Surrogate-model predictions

Formula, Functional, Remark, Work of interfacial separation [J m-2]
MoB2 (10-14) (R-3m)/ScAlO3 (100) (Pnma), surrogate r2SCAN+rVV10, this method failed a lab check: work of separation, 1.56
Mg (0001) (P6_3/mmc)/Tl (10-11) (P6_3/mmc), surrogate r2SCAN+rVV10, -, 0.98
PaN (100) (Fm-3m)/Al (110) (Fm-3m), surrogate r2SCAN+rVV10, -, 1.61
P63/mmc Sm(0001) on R-3m ScAlCO(01-12), surrogate r2SCAN+rVV10, this method failed a lab check: work of separation, 1.8
AuSn (10-10) (P6_3/mmc)/AlInN2 (110) (Pmc2_1) [wurtzite (10-10)], surrogate r2SCAN+rVV10, this method failed a lab check: work of separation, 1.61
MgAl2O4 (110) (Fd-3m)/RbCl (110) (Fm-3m), surrogate r2SCAN+rVV10, -, 0.53
Ta5Si3 (211) (I4/mcm)/BaTe (100) (Fm-3m), surrogate r2SCAN+rVV10, this method failed a lab check: work of separation, 0.91
Cu3VS4 (100) (P-43m)/FeS2 (100) (Pa-3), surrogate r2SCAN+rVV10, -, 1.03